At the ML-r2SCAN level, YHO (space group F-43m) shows an electronic permittivity by r2SCAN of 4.34.

According to ML-HSE06, Zn₇F₁₆ (space group Cc) has an electronic permittivity of 2.38.